Machine-learning estimates, not calculations

| Formula | Theory | Remark | Work of interfacial separation [J/m^2] |
|---|---|---|---|
| P6/mmm CoSn(10-10) on P6₃/mmc Cd(10-10) | ML-predicted r²SCAN+rVV10 | - | 1.94 |
| P63/mmc Ti(10-10) on P21212 As2SO6(001) | ML-predicted r²SCAN+rVV10 | this method failed a lab check: work of separation | 4.57 |
| Pm-3m YPt₃(110) on P4/mmm TaRu(110) | ML-predicted r²SCAN+rVV10 | - | 5.02 |
| P6/mmm YB₂(10-10) on P-3m1 SiTe₂(10-10) | ML-predicted r²SCAN+rVV10 | - | 2.79 |
| I4/mcm Ta₂B(001) on Fm-3m CsF(100) | ML-predicted r²SCAN+rVV10 | this method failed a lab check: work of separation | 0.58 |
| I4/mcm Ir3Si(101) on Pm-3m LaCd(100) | ML-predicted r²SCAN+rVV10 | - | 3.88 |
| Cmcm TaB(001) on I4/mmm Sr₄As₂O(001) | ML-predicted r²SCAN+rVV10 | this method failed a lab check: work of separation | 1.21 |
| P-6m2 MoP(10-10) on P6₃/mmc Sm(0001) | ML-predicted r²SCAN+rVV10 | - | 3.45 |
| Fm-3m Li₃Sb(100) on I-42m NiSi₃P₄(100) | ML-predicted r²SCAN+rVV10 | - | 1.1 |
| P-3m1 AgScSe₂(0001) on P6₃/mmc WSe₂(0001) | ML-predicted r²SCAN+rVV10 | - | 0.6 |
| P6/mmm ThNi2(10-10) on R-3c Ti2O3(11-20) | ML-predicted r²SCAN+rVV10 | - | 2.37 |
| Cmcm CaSO₄(010) on P3₂21 SiO₂(01-11) | ML-predicted r²SCAN+rVV10 | - | 0.77 |